Learned estimates of DFT results for real and hypothetical materials (not simulated directly):

Pt-terminated delafossite-structured PtCoO2(0001)–Mo(110) interface by ML-r²SCAN+rVV10 (remark: this method failed a lab check) → work of separation 6.32 J/m^2
CrB-structured NbB(111)–Pt3Sn(111) interface by ML-r²SCAN+rVV10 (remark: this method failed a lab check) → work of separation 3.84 J/m^2
C-terminated antiperovskite-structured Ti3AlC(111)–Sb(0001) interface by ML-r²SCAN+rVV10 (remark: this method failed a lab check) → work of separation 1.42 J/m^2
Cu(001) on LaOCl(001) (matlockite structure) by ML-r²SCAN+rVV10 (remark: this method failed a lab check) → work of separation 0.49 J/m^2
Pt(111) on Al-ended Ta2AlC(0001) (211 MAX structure) by ML-r²SCAN+rVV10 (remark: this method failed a lab check) → work of separation 5.05 J/m^2
β-YF3-structured YF3(001)–Al(111) interface by ML-r²SCAN+rVV10 (remark: this method failed a lab check) → work of separation 0.56 J/m^2
rock salt-structured MgO(110)–Y(0001) interface by ML-r²SCAN+rVV10 (remark: this method failed a lab check) → work of separation 2.26 J/m^2
rock salt-structured CaO(110)–K(110) interface by ML-r²SCAN+rVV10 (remark: this method failed a lab check) → work of separation 0.68 J/m^2